Output of a DFT surrogate.

Crystal; Space group; System; Method; Remark; Result
K2Ba2(O2)3; No. 199; -; ML-r2SCAN; -; static relative permittivity 10.0
amorphous Hf17.9La9.1Ta6.7O66.3; -; -; ML-r²SCAN with HSE06's shift; "a learned potential made the glass; this method failed a lab check"; predicted optical gap E_opt from Tauc extrapolation 5.15 eV
MnPtAl2; P4/mmm; Pt and Mn on each other's sites, charge: 0; ML-r2SCAN; -; energy required to interchange two atoms on nearby lattice sites 0.77 eV
Ge7Si5; No. 157; -; ML-HSE06; -; predicted band-gap energy 0.96 eV
anticotunnite rubidium sulphide; -; (0 0 1)-oriented surface; ML-r²SCAN+rVV10; -; specific surface energy 0.35 J m⁻²
AgNbO3/PbSnO3 heterojunction, strained to Ba0.5Pb0.5Ti0.25Ge0.75O3 (001); -; -; an ML model of a dielectric-dependent hybrid with spin–orbit coupling; this method failed a lab check; ΔEc (PbSnO3 relative to AgNbO3) 0.71 eV
Co4Tc3In; No. 51; -; ML-r2SCAN; -; ΔEf 0.14 eV atom⁻¹
CaMnZnP2; No. 11; zinc antisite on the phosphorus site, in the growth environment that most promotes this defect; ML-r²SCAN+rVV10 with HSE06 band edges; further charges may be stable; formation energy for EF in the middle of the band gap 2.24 eV
Ra4Pa2AlInO12; No. 13; -; ML-HSE06; -; ΔEf -3.06 eV atom⁻¹
Ta5N6(10-12)/Ge(100) interface, fit 2; -; -; ML-r²SCAN+rVV10; this method failed a lab check; W_sep 2.13 J m⁻²
InxGa1−xAs (x = 0.8125)/InxGa1−xP (x = 0.5625) heterojunction, strained to GaAs (001); -; -; ML-HSE06 with spin–orbit coupling; this method failed a lab check; ΔEc (In0.5625Ga0.4375P relative to In0.8125Ga0.1875As) 0.68 eV
BaRaZr2O6; No. 8; -; ML-r2SCAN; -; CBM effective mass 0.63 m_0
Zr3Be–amorphous Al2O3 interface; -; -; ML-r2SCAN; "a learned potential made the glass; this method failed a lab check"; EWF 3.67 eV
amorphous Al16.3Sr13.8Si10.6O59.3; -; -; ML-r2SCAN; a learned potential made the glass; ΔEf -3.18 eV atom⁻¹
Cs3K6Ba2MgF15; No. 1; -; ML-r²SCAN+rVV10; without LO-TO splitting; highest Γ-point phonon frequency 418 1/cm
magnesium scandium sulfide; No. 62; fluorine at the sulfur position, in the growth environment that most promotes this defect; ML-r²SCAN with HSE06 band edges; further charges may be stable; formation energy for EF in the middle of the band gap 0.30 eV
platinum diphosphide; No. 205; sulfur at the phosphorus position, in the growth environment that most promotes this defect; ML-r²SCAN with HSE06 band edges; further charges may be stable; formation energy for EF in the middle of the band gap 0.53 eV
Sc2MgSnO6; P21/c; (100) surface; ML-r²SCAN+rVV10; -; VBM depth below vacuum 6.43 eV
KNiPO6; No. 149; -; ML-r2SCAN; -; ΔEf -1.68 eV atom⁻¹
Y2Ru5InB2; No. 160; paired Ru-on-In and In-on-Ru antisites, charge: 0; ML-r2SCAN; -; energy required to interchange two atoms on nearby lattice sites 0.96 eV
RbK3Br4; No. 65; -; ML-r²SCAN+rVV10; -; CBM effective mass 0.38 m_0
Ba3Ca4H14; No. 62; -; ML-r2SCAN; -; static relative permittivity 12.0
In0.125Al0.6875Ga0.1875P/InxAl1−xP (x = 0.125) heterojunction, strained to GaAs (001); -; -; ML-HSE06 with spin–orbit coupling; this method failed a lab check; ΔEc (In0.125Al0.875P relative to In0.125Al0.6875Ga0.1875P) -0.09 eV
ScV4C4; No. 87; -; ML-r2SCAN; -; ΔEf -0.64 eV atom⁻¹